| formula | functional | remark | hole barrier from the first layer into the second [eV] |
|---|---|---|---|
| junction between In0.5625Ga0.4375As0.0625Sb0.9375 and In0.6875Al0.0625Ga0.25As0.75Sb0.25 grown on In0.125Al0.875Sb(001) | ML-HSE06 with spin–orbit coupling | this method failed a lab check | 0.35 |
| junction between In0.75Ga0.25As0.5P0.5 and InAs1−xPx (x = 0.8125) grown on GaSb(001) | ML-HSE06 with spin–orbit coupling | this method failed a lab check | 0.17 |
| junction between In0.375Al0.5Ga0.125P and In0.875Al0.0625Ga0.0625P grown on GaAs(001) | ML-HSE06 with spin–orbit coupling | this method failed a lab check | -0.35 |
| InAs0.75P0.25/In0.375Al0.625As on GaAs(001) | ML-HSE06 with spin–orbit coupling | this method failed a lab check | 0.39 |
| In0.875Ga0.125As/GaAs0.125P0.625Sb0.25 on InAs(001) | ML-HSE06 with spin–orbit coupling | this method failed a lab check | -0.35 |
| InAs0.75P0.25/In0.375Al0.625As0.75Sb0.25 on In0.625Ga0.375As(001) | ML-HSE06 with spin–orbit coupling | this method failed a lab check | -0.01 |
| junction between In0.625Al0.375As0.625Sb0.375 and In0.25Al0.75As0.375Sb0.625 grown on AlAs(001) | ML-HSE06 with spin–orbit coupling | this method failed a lab check | 0.02 |
| junction between AlxGa1−xN (x = 0.5625) and InxGa1−xN (x = 0.125) grown on AlN(0001) | ML-HSE06 with spin–orbit coupling | this method failed a lab check | -0.74 |
| junction between CdS and InAs1−xPx (x = 0.3125) grown on InAs0.9375P0.0625(001) | ML-HSE06 with spin–orbit coupling | this method failed a lab check | -1.07 |
| junction between AlAs1−xSbx (x = 0.125) and CdxMg1−xS (x = 0.1875) grown on In0.5625Al0.4375P(001) | ML-HSE06 with spin–orbit coupling | this method failed a lab check | 2.16 |
| In0.125Ga0.875As/Al0.875Ga0.125As0.75P0.25 on InAs(001) | ML-HSE06 with spin–orbit coupling | this method failed a lab check | 0.45 |
| junction between Ge and InxAl1−xP (x = 0.625) grown on InP(001) | ML-HSE06 with spin–orbit coupling | this method failed a lab check | 1.14 |
| junction between InxGa1−xSb (x = 0.3125) and In0.25Ga0.75As0.3125Sb0.6875 grown on GaSb(110) | ML-HSE06 with spin–orbit coupling | this method failed a lab check | 0.25 |
| junction between AlxGa1−xN (x = 0.1875) and In0.125Al0.8125Ga0.0625N grown on GaN(0001) | ML-HSE06 with spin–orbit coupling | this method failed a lab check | 0.26 |
| junction between InxGa1−xAs (x = 0.1875) and Al0.0625Ga0.9375As0.375Sb0.625 grown on InP(001) | ML-HSE06 with spin–orbit coupling | this method failed a lab check | -0.37 |
| junction between Hg0.6875Mg0.3125Se0.625Te0.375 and In0.125Al0.875As0.8125Sb0.1875 grown on In0.9375Ga0.0625As(001) | ML-HSE06 with spin–orbit coupling | this method failed a lab check | -0.11 |